Output of a DFT surrogate for real and hypothetical materials

VMo₂W₉ (P4/mmm, No. 123) by ML-DFT (r2SCAN) => width of the photon-energy range with hyperbolic dispersion 0.000 eV
Ca₄AsNPo (Cmcm, No. 63) by ML-hybrid DFT (HSE06) => αe 27.9 Å³ per formula unit
Cu₂CoSO₆ (C2/c, No. 15) by ML-r²SCAN+U => asymptotic Curie temperature -73 K
Cu2NiGe (I4/mmm) by ML-DFT (r2SCAN) => interband contribution to ε2 at 5 eV 8.7